Surrogate-model predictions

Crystal & Functional & Remark & Work of separation [J/m²] \\
\hline
V3Ge(100) (Pm-3n) deposited on ZrGeO4(001) (I41/a) & surrogate r²SCAN+rVV10 & this method failed a lab check: work of separation & 2.55 \\
Im-3m Nb(110) on Fm-3m Na2O(111) & surrogate r²SCAN+rVV10 & this method failed a lab check: work of separation & 0.42 \\
CuZn(110) in contact with rock salt-structured LiCl(110) & surrogate r²SCAN+rVV10 & this method failed a lab check: a work of adhesion's change between two substrates & 0.41 \\
MoC(10-10) (P-6m2) deposited on NaYS2(10-11) (R-3m) & surrogate r²SCAN+rVV10 & this method failed a lab check: work of separation & 0.46 \\